1. hexagonal TaB2 (0001) on D022 NbGa3 (101), coincidence cell 3: ML-r2SCAN+rVV10 (remark: this method failed a lab check) work of separation 4.34 J/m²
2. Ba0.64Al0.23B0.08Ti0.05O1.2 glass: ML-r²SCAN (remark: a learned potential made the glass) static dielectric constant 14.3
3. ZnAs2 (space group I4122): ML-r2SCAN+rVV10 mean electron effective mass 0.193 m_e
4. CaGa3NaP4 (space group No. 17): ML-r2SCAN+rVV10 estimated band gap 0.95 eV
5. Ca3YMg4 (space group P4/mmm), (001) surface: ML-r²SCAN work function 2.90 eV
6. CoSi2O5 (space group Cmcm), (010) surface: ML-r2SCAN+U+rVV10 ionization energy 6.81 eV
7. Al0.8P0.1Nb0.1O1.7 glass: ML-r2SCAN+rVV10 (remark: a learned potential made the glass) Young's modulus 136 GPa
8. BO3SbSr3 (space group No. 194), (10-12) face: ML-r²SCAN surface energy 0.88 J/m2
9. MoO4Sr (space group No. 14): ML-r²SCAN mean lattice thermal conductivity with one isotope of each element at 300 K by the Boltzmann equation in r2SCAN 0.94 W/(m K)
10. AuO4P (space group No. 82): ML-r²SCAN hole mass 4.1 m_e
11. Sc3RhS6 (space group Fdd2): ML-r2SCAN+rVV10 mean lattice thermal conductivity with one isotope of each element at 300 K by the Boltzmann equation in r2SCAN 4.4 W/(m K)
12. RhSeCl (space group C2/m): ML-HSE06 electronic permittivity 7.66
13. ordered Ga1.75Al0.25O3 (space group No. 2): ML-r2SCAN+rVV10 (remark: without LO-TO splitting) highest zone-center phonon frequency 795 cm-1
14. O5Sc2Zr (space group No. 63), Al(Zr) center: ML-HSE06 (remark: further charges may be stable) transition level above valence band (0/-1) 1.16 eV
15. HfPtRhSn2 (space group No. 1): ML-r²SCAN formation energy -0.70 eV/atom
16. Li2PtSe2 (space group No. 71): ML-r²SCAN mean electron effective mass 0.43 m_e